# Surrogate-model predictions for possibly hypothetical materials (not simulated directly)

PaRu2Ga (P4/mmm), neutral Ru vacancy, Ru-rich by ML-DFT (r2SCAN) -> ΔE$_{f}$ 0.68 eV